compound & space group & case & functional & remark & result \\
\hline
WScN3 & #161 & H interstitial defect (H_{i}), Δμ at the growth limit of lowest defect ΔHf & ML-r2SCAN with HSE06 band edges & further charges may be stable & formation energy with Fermi level in mid gap 0.1 eV \\
Zr2HfCl6 & #8 & H interstitial defect (H_{i}) & an ML model of the study of a defect (r2SCAN+rVV10, against HSE06's band edges) & further charges may be stable & defect's formation energy in mid-gap, under the growth that favours it 0.9 eV \\
bismuth niobate & #52 & Nb-site Ti (Ti_{Nb}) & an ML model of the study of a defect (r2SCAN, against HSE06's band edges) & further charges may be stable & defect's formation energy in mid-gap, under the growth that favours it -0.3 eV \\
γ-magnesium orthosilicate & - & O-site F (F_{O}), Δμ at the growth limit of lowest defect ΔHf & ML-r2SCAN with HSE06 band edges & further charges may be stable & formation energy with Fermi level in mid gap 1.5 eV \\
GeNbSbO6 & P3 & interstitial Sb, in the growth that favours it most & ML-r2SCAN with HSE06 band edges & further charges may be stable & formation energy with Fermi level in mid gap 2.3 eV \\
ZrHfBa8Se12 & #71 & Se monovacancy (V_{Se}), Δμ at the growth limit of lowest defect ΔHf & ML-r2SCAN+rVV10 with HSE06 band edges & further charges may be stable & formation energy with Fermi level in mid gap -0.1 eV \\
Bi2Sr4O & #107 & Sr-site Li (Li_{Sr}) & an ML model of the study of a defect (r2SCAN+rVV10, against HSE06's band edges) & further charges may be stable & defect's formation energy in mid-gap, under the growth that favours it 0.3 eV \\
ZrSe3 & Cmcm & Nb on Zr's site, in the growth that favours it most & ML-r2SCAN+rVV10 with HSE06 band edges & further charges may be stable & formation energy with Fermi level in mid gap 0.7 eV \\
In3GaO6 & R-3 & interstitial H, in the growth that favours it most & ML-r2SCAN with HSE06 band edges & further charges may be stable & formation energy with Fermi level in mid gap -0.3 eV \\
As4S4 & C2/c & interstitial H & an ML model of the study of a defect (r2SCAN+rVV10, against HSE06's band edges) & further charges may be stable & defect's formation energy in mid-gap, under the growth that favours it 1.5 eV \\
Ca4P6O19 & P-1 & La on Ca's site, in the growth that favours it most & ML-r2SCAN with HSE06 band edges & further charges may be stable & formation energy with Fermi level in mid gap 0.5 eV \\
molybdenum ditelluride & #194 & Mo-site Co (Co_{Mo}), Δμ at the growth limit of lowest defect ΔHf & ML-r2SCAN+rVV10 with HSE06 band edges & further charges may be stable & formation energy with Fermi level in mid gap 1.9 eV \\